Formula, Space group, Method, Absorption coefficient at 589 nm from direct transitions [per μm]
NaTl3Be2F8, P-3m1, ML-r2SCAN+rVV10 shifted to the HSE06 gap, 0.0
Rb3Nd3HfS8, R-3m, ML-r2SCAN+rVV10 shifted to the HSE06 gap, 0.0
ordered K0.75Na0.25BC4N4, P1, ML-r2SCAN shifted to the HSE06 gap, 0.0
ZnSnWO6, P-31c, ML-r2SCAN shifted to the HSE06 gap, 0.0
MgHg2Se3, Imm2, ML-r2SCAN shifted to the HSE06 gap, 8.3
Sr2Ti6O11N2, C2/m, ML-r2SCAN shifted to the HSE06 gap, 0.0
Cs2LiFe(CO)6, Fm-3m, ML-r2SCAN shifted to the HSE06 gap, 0.0
Sr2Hf2W3Se6S6, P4/nmm, ML-r2SCAN+rVV10 shifted to the HSE06 gap, 3.0
Na2KZn2F7, P63mc, ML-r2SCAN shifted to the HSE06 gap, 0.0
CsK2SrBr5, Immm, ML-r2SCAN+rVV10 shifted to the HSE06 gap, 0.0
NaMg2Tl2In4Cl11, P-1, ML-r2SCAN+rVV10 shifted to the HSE06 gap, 0.0
diantimony pentoxide (Sb2O5), Pnma, ML-r2SCAN shifted to the HSE06 gap, 0.0
Zn3Cd2HgSe6, P21/c, ML-r2SCAN shifted to the HSE06 gap, 4.0
TiCeSbO6, P42nm, ML-r2SCAN+U shifted to the HSE06 gap, 0.1
TiTa2O6, Cm, ML-r2SCAN+U shifted to the HSE06 gap, 18.5
KV3O6(SeO3)2, P63, ML-r2SCAN shifted to the HSE06 gap, 0.0